Learned estimates of DFT results for possibly hypothetical materials.

## In0.0625Ga0.9375N/In0.1875Al0.4375Ga0.375N, coherently strained to (0001)-oriented InN
ML-HSE06+SOC results
remark: this method failed a lab check
valence band lineup (In0.0625Ga0.9375N measured from In0.1875Al0.4375Ga0.375N): 0.17 eV

## SrCo2Nb2O8 in P1
ML-r2SCAN+U results
hole effective mass m_p*: 10.8 m₀

## KLaSn3Se5 in R3m, F on Se's site
ML-r2SCAN with HSE06 band edges results
remark: further charges may be stable
E(+/0) - E_VBM: 1.14 eV

## C14H10CoN8O2 in C2/m, No. 12
ML-r2SCAN+rVV10 results
predicted E_g: 1.43 eV

## As6 O24 Sr1 Zr4 in R-3, No. 148, Cl-on-O substitution
ML-r2SCAN with HSE06 band edges results
remark: further charges may be stable
E(+/0) - E_VBM: 3.64 eV

## Y2WO6 in P212121
ML-r2SCAN, quasi-harmonic to first order results
average linear CTE at 300 K (r2SCAN): 7.3 ppm/K

## Sr2MgAl15As3P14 in Cmc21, at 300 K
ML-r2SCAN+rVV10 results
isotope-pure lattice thermal conductivity (LTC): 5.6 W/m-K

## amorphous Al33Sr27Ba21Hf19 oxide
ML-r2SCAN+rVV10 results
remark: a learned potential made the glass
mass density: 5.21 g/cm3

## Ag12 Al8 Si6 Sn6 Y15 in Imm2, No. 44
ML-r2SCAN results
bulk modulus B_0: 84 GPa

## Al7 O16 Ra6(100) surface in I-43d, No. 220
ML-RPBE results
E_ads(C) from RPBE: 3.92 eV

## Ag2 Cd1 S3 Se1 Sn1 in Cm, No. 8, Ga-on-Sn substitution
ML-DD-RSH-CAM results
remark: further charges may be stable
E(0/−) - E_VBM: 0.18 eV

## Ac3 B1 Fe1 Np1 O10 in C2/m, No. 12
ML-r2SCAN+U results
effective mass of electrons: 9.5 m₀

## amorphous Sn18Ge6S76
ML-r2SCAN+rVV10 results
remark: a learned potential made the glass
formation energy relative to the pure elements: -0.18 eV/atom

## Cr3 P15 Pa2 Sr4(100) surface in Pm-3n, No. 223
ML-r2SCAN results
WF: 3.89 eV

## Ag1 As5 Hf2 Mn5 in P4mm, No. 99
ML-r2SCAN+rVV10 results
free-carrier plasma frequency: 1.95 eV

## Cr1 F6 Li3(01-12) surface in R-3c, No. 167
an ML model of the study of adsorption in HSE06+D4 (starting from r2SCAN's structures) results
ΔE_ads(CO) at the HSE06-D4 level: -0.55 eV

## Lu3 Sm1(10-13) surface in P63/mmc, No. 194
ML-r2SCAN results
surface energy γ: 1.15 J/m^2

## Cu2 Hf1 O5 Zr1 in P41, No. 76
ML-r2SCAN results
remark: without LO-TO splitting
highest optical phonon frequency at Γ: 753 cm⁻¹

## ScGa–Ge(110) interface
ML-r2SCAN with HSE06 band edges results
remark: this method failed a lab check
n-type Schottky barrier: 0.45 eV

## Ag(111) on SiO2(0001) (quartz structure)
ML-r2SCAN+rVV10 results
remark: this method failed a lab check
interface separation energy: 0.31 J/m^2

## Rh (rhodium), single barium impurity atom
ML-r2SCAN results
solution energy E_sol (elemental solute reference): 4.06 eV

## Ba1 Cd1 O2 in Fdd2, No. 43, missing O atom
ML-DD-RSH-CAM results
remark: further charges may be stable
E(+/0) - E_VBM: 2.85 eV

## amorphous SiO2/HfO2 gate stack with 75% Po–25% Rb oxide dipole layer
ML-r2SCAN results
remark: a learned potential made the glass; this method failed a lab check; the HfO2 is largely crystalline
threshold voltage shift: -1.218 V

## RuAl(110)–single-layer ZrSe2 interface
ML-r2SCAN+rVV10 results
unrelaxed work of separation W_sep: 1.48 J/m^2

## Cl12 Mn1 V5 in P-3m1, No. 164
ML-r2SCAN+U and HSE06 results
electronic contribution to the dielectric constant: 3.31

## Ni(BF4)F in Pnma
ML-r2SCAN+U results
hole effective mass m_p*: 16.4 m₀

## Ba2 In1 Np1 S6 in P21/c, No. 14
ML-r2SCAN results
predicted E_g: 0.58 eV

## C3 Nb2 Y1 in I-4, No. 82
ML-r2SCAN results
free-carrier plasma frequency: 3.02 eV

## Cd0.4375Mg0.5625S0.9375Se0.0625/InP on InAs0.25P0.75(001)
ML-HSE06+SOC results
remark: this method failed a lab check
valence band lineup (Cd0.4375Mg0.5625S0.9375Se0.0625 measured from InP): -1.23 eV

## single-layer MoS2–a-Y0.6Si0.4O1.7 interface
ML-r2SCAN with hybrid band edges results
remark: a learned potential made the glass; this method failed a lab check
conduction band lineup (Y0.6Si0.4O1.7 measured from MoS2): 3.17 eV

## amorphous La48Al40Te12 oxide
ML-r2SCAN results
remark: a learned potential made the glass
predicted bandgap with tail states: 3.58 eV

## Cd3TiO5 in Pc
ML-r2SCAN results
predicted E_g: 1.37 eV